## LaPdSn5 (P4/mmm), (211) surface
ML-DFT-r2SCAN results
WF: 3.94 eV

## bcc sodium (110)/B2 VTc (111) stack
ML-r²SCAN+rVV10 results
remark: this method failed a lab check
work of separation W_sep: 1.55 J/m^2

## CoNH glass (atomic ratio Co:N:H = 52:36:12, 2.378 g/cc)
ML-DFT-r2SCAN results
remark: a learned potential made the glass
static dielectric constant ε_0: 15.1

## Ca₂Si₃O₈ (C2/m, No. 12)
an ML model of an optimally tuned hybrid with spin-orbit coupling results
predicted bandgap energy: 8.11 eV

## gold (111) bonded to niobium pentoxide (111)
ML-r²SCAN+rVV10 with HSE06 band edges results
n-SBH: 0.96 eV

## cubic Laves phase PrPt₂ (100)/cubic boron nitride (110) stack
ML-r²SCAN+rVV10 results
remark: this method failed a lab check
work of separation W_sep: 1.41 J/m^2

## non-crystalline CoMnP (atomic ratio Co:Mn:P = 39:24:37)
ML-DFT-r2SCAN results
remark: a learned potential made the glass; the modulus is about 15% above a fully relaxed glass's
Young's modulus of elasticity: 161 GPa

## Ca₃Y₄Zr₃Si₆Pd₅Au₁₆ (I4̄m2, No. 119)
ML-DFT-r2SCAN results
bulk modulus B: 120 GPa